Estimates for ideal, clean interfaces

{"compound": "P212121 GeF2(011) on Pnma CaZrO3(010)", "method": "surrogate r²SCAN+rVV10", "ideal work of separation (W_sep) [J/m²]": 1.37}
{"compound": "TbMg (100) (Pm-3m) on Zr3Al3C5 (0001) (P63/mmc)", "method": "surrogate r²SCAN+rVV10", "ideal work of separation (W_sep) [J/m²]": 2.59}
{"compound": "Ba3Nb2O8 (0001) (R-3m) on AlN (10-10) (P63mc)", "method": "surrogate r²SCAN+rVV10", "ideal work of separation (W_sep) [J/m²]": 1.74}
{"compound": "P4/mbm Ta3B2(111) on Pnma BaCO3(100)", "method": "surrogate r²SCAN+rVV10", "remark": "this method failed a lab check: work of separation", "ideal work of separation (W_sep) [J/m²]": 1.14}
{"compound": "HfSiS (001) (P4/nmm) on Cu (110) (Fm-3m)", "method": "surrogate r²SCAN+rVV10", "ideal work of separation (W_sep) [J/m²]": 1.36}
{"compound": "Ir2P (100) (Fm-3m) on VIr3 (100) (Pm-3m)", "method": "surrogate r²SCAN+rVV10", "ideal work of separation (W_sep) [J/m²]": 8.06}
{"compound": "R-3m CdCl2(0001) on Pmn21 Ag3AsS4(010)", "method": "surrogate r²SCAN+rVV10", "ideal work of separation (W_sep) [J/m²]": 0.23}
{"compound": "Tl (0001) on Sn-terminated Zr2SnC (0001)", "method": "surrogate r²SCAN+rVV10", "remark": "this method has passed no lab check, and failed one on pairs that react", "separation work [J/m²]": 1.37}
{"compound": "AgMg(110) on NiSi(111) (MnP structure)", "method": "surrogate r²SCAN+rVV10", "remark": "this method has passed no lab check, and failed one on pairs that react", "separation work [J/m²]": 2.33}
{"compound": "R-3m GaGeTe(0001) on P63/mmc Na3Sb(0001)", "method": "surrogate r²SCAN+rVV10", "ideal work of separation (W_sep) [J/m²]": 0.29}
{"compound": "Pm-3m Cu3Au(111) on R-3m TlBiTe2(01-12)", "method": "surrogate r²SCAN+rVV10", "remark": "this method failed a lab check: work of separation", "ideal work of separation (W_sep) [J/m²]": 1.26}
{"compound": "P6/mmm LaZn5(0001) on I4/mmm Ca4P2O(001)", "method": "surrogate r²SCAN+rVV10", "remark": "this method failed a lab check: work of separation", "ideal work of separation (W_sep) [J/m²]": 1.3}
{"compound": "Nb3Sn (111) (Pm-3n) on SnS2 (0001) (P-3m1)", "method": "surrogate r²SCAN+rVV10", "remark": "this method failed a lab check: work of separation", "ideal work of separation (W_sep) [J/m²]": 3.42}
{"compound": "ThN (100) (Fm-3m) on Li3PO4 (100) (Pnma)", "method": "surrogate r²SCAN+rVV10", "remark": "this method failed a lab check: work of separation", "ideal work of separation (W_sep) [J/m²]": 0.84}
{"compound": "CuBSe2 (101) (I-42d) on LaNbO4 (010) (C2/c)", "method": "surrogate r²SCAN+rVV10", "ideal work of separation (W_sep) [J/m²]": 0.66}
{"compound": "IrGe4 (0001) (P3121) on WS2 (0001) (P63/mmc)", "method": "surrogate r²SCAN+rVV10", "remark": "this method failed a lab check: work of separation", "ideal work of separation (W_sep) [J/m²]": 0.57}
{"compound": "Ti3O (0001) (P-31c) on TaB2 (0001) (P6/mmm)", "method": "surrogate r²SCAN+rVV10", "ideal work of separation (W_sep) [J/m²]": 7.98}
{"compound": "GdTaO4 (010) (P2/c) on TeO2 (110) (P41212)", "method": "surrogate r²SCAN+rVV10", "ideal work of separation (W_sep) [J/m²]": 0.64}
{"compound": "Ta3AlC2 (0001) (P63/mmc) on SrPd5 (0001) (P6/mmm)", "method": "surrogate r²SCAN+rVV10", "ideal work of separation (W_sep) [J/m²]": 5.26}
{"compound": "Pm-3m BaSnO3(100) on C2/c Ba2ZnO3(001)", "method": "surrogate r²SCAN+rVV10", "ideal work of separation (W_sep) [J/m²]": 1.9}
{"compound": "Ti (0001) on ZrN (001)", "method": "surrogate r²SCAN+rVV10", "remark": "this method has passed no lab check, and failed one on pairs that react", "separation work [J/m²]": 3.43}
{"compound": "SiTe2 (10-10) (P-3m1) on Sn (100) (I41/amd)", "method": "surrogate r²SCAN+rVV10", "ideal work of separation (W_sep) [J/m²]": 0.4}
{"compound": "Os (0001) (P63/mmc) on Ti3InN (110) (Pm-3m)", "method": "surrogate r²SCAN+rVV10", "ideal work of separation (W_sep) [J/m²]": 5.07}
{"compound": "C2/m Hf2Te(001) on I-42d CaGeN2(001)", "method": "surrogate r²SCAN+rVV10", "remark": "this method failed a lab check: work of separation", "ideal work of separation (W_sep) [J/m²]": 1.31}